{"formula": "BeNaNdF6", "sg": "P2_1/m, #11", "xc": "ML-DFT (r2SCAN)", "formation energy per atom [eV atom⁻¹]": -3.78}
{"formula": "Rh2MgHg", "sg": "F-43m", "xc": "ML-DFT (r2SCAN)", "bulk modulus [GPa]": 148}